Properties predicted by machine learning for possibly hypothetical materials (not first-principles results):

According to ML-r2SCAN, LiLa2V2Te10 (P-1) has a modulus of elasticity in tension of 40.5 GPa. At the ML-r2SCAN+rVV10 level, NiCO3·5H2O (P1) shows a modulus of elasticity in tension of 40.6 GPa. At the ML-r2SCAN level, Cs2Rb6CuIn11 (R-3c) shows a modulus of elasticity in tension of 17.9 GPa. At the ML-r2SCAN+rVV10 level, C13H13InO (P-1) shows a modulus of elasticity in tension of 14.4 GPa.